Estimates for ideal, clean interfaces

compound, theory, work of separation per unit area [J m-2]
SbI3(01-12)/BaSe3(100) interface, ML-predicted r2SCAN+rVV10, 0.48